# Predictions of a model fitted to DFT for real and hypothetical materials (not simulated directly)

Crystal & Symmetry & System & Method & Energy to exchange two nearby atoms [eV] \\
\hline
Al₃MgLa & I4mm & Mg and Al on each other's sites, charge: 0 & ML-r2SCAN meta-GGA & 0.33 \\